A machine-learned model estimated all of the following values to approximate the stated functional; they are not calculations or measurements. Some random noise has been added.

When interstitial Nb held at a vacancy whose nearest neighbours include one Be in diamond-cubic germanium is treated with ML-predicted hybrid DFT (HSE06), the interstitial detachment energy (cost of moving the added interstitial far from the cluster, all species neutral) is 2.86 eV.
The ML-predicted hybrid DFT (HSE06) value of the pair binding energy (neutral defects, positive means attraction) for substitutional vanadium next to a monovacancy in Ge is about 2.29 eV.
If ML-predicted hybrid DFT (HSE06) is used for a nearest-neighbor Ni_Ge–Agᵢ pair in zinc-blende SiGe (ordered mixed crystal), the resulting binding energy (positive if they attract) (between neutral defects) is 2.1 eV.
The binding energy (positive if they attract) (between neutral defects) obtained with ML-predicted hybrid DFT (HSE06) for Re on Ge's site next to interstitial Co in diamond-cubic Ge (Fd-3m) is 1.7 eV.
Modelling Sn$_\text{Si}$–W$_\text{i}$ in diamond cubic Si (Fd$\bar{3}$m) with ML-predicted hybrid DFT (HSE06), one finds that the association energy (energy cost of separating the pair) for neutral defects is 0.5 eV.
